About these data: all values are estimated by a machine-learned model of the named method and are neither calculated nor measured. Some random noise has been added.

Next is LaPO4(001) (monazite structure) coated with Ir(111), with 1/4 ML of O at the boundary (remark: this method failed a lab check: a work of adhesion's change between two substrates), where surrogate r2SCAN+rVV10 puts the relaxed adhesion energy (work per area to split the interface, minimized over which surface keeps the impurity) at 0.9 J/m2.
Note on substitutional Sn in the interfacial region of PdTe/Si(111) (remark: an idealized interface): solute segregation energy (energy with the dopant at its preferred interface site less that with it in the semiconductor) with surrogate r2SCAN is -0.8 eV.
For the segregation energy per dopant atom for one Ru atom in an interstitial position sitting between the Nb3Pt film and the Si(110) surface (remark: an idealized interface), the surrogate r2SCAN value is -2.5 eV.
For the defect binding energy (pair and separate parts all uncharged, positive means bound) for one Na atom in place of a host Ga atom next to substitutional Al on the Ga site in zinc-blende GaP, the surrogate HSE06 value is about 0.26 eV.
